Learned estimates of DFT results for known or invented materials (not calculations)

[ML-DFT (r2SCAN)] Li2CaSnS4 in I-42m, (110) surface: surface formation energy = 0.49 J/m2
[ML-r2SCAN+rVV10] PtCoO2(01-12)/ZnCr2O4(100) (remark: this method failed a lab check): W_sep = 1.93 J/m2
[ML-r2SCAN+rVV10] C4H10BaN8O6 in P-1: average electron effective mass = 17.9 m_0
[ML-BEEF-vdW, on RPBE's structures] SrTe4Y2 in C2/m, (100)-oriented surface: BEEF-vdW hydrogen adsorption energy E_ads = 1.19 eV
[ML-r2SCAN+rVV10] UO2(SeO3) in P21/m, (100) surface: valence band maximum below the vacuum level = 7.45 eV
[ML-r2SCAN+rVV10] Pt(001) coating on TiAl-terminated Ti3AlC(111) (remark: this method failed a lab check): W_sep = 6.24 J/m2
[ML-DD-RSH-CAM] Bi4Hf3Ni3 in I-43d, bismuth vacancy (V_Bi) (remark: further charges may be stable): (+/0) charge transition level above the VBM = 0.43 eV
[ML-DFT (r2SCAN)] W2B on a BeTe(001) substrate: specific interfacial energy = 2.31 J/m2
[ML-DFT (r2SCAN)] LiAlSiC2 in P21/c: estimated band gap Eg = 2.38 eV
[ML-r2SCAN+rVV10] CaF6Pt2 in P-1, (010)-oriented surface, from the bulk band edges: valence band maximum below the vacuum level = 6.35 eV
[ML-r2SCAN+U] Br12GeTi6 in P1: hole eff. mass = 10.9 m_0
[an ML model of an optimally tuned hybrid] NaTmW2O8 in P2/c (remark: 4f levels left out): estimated band gap Eg = 6.00 eV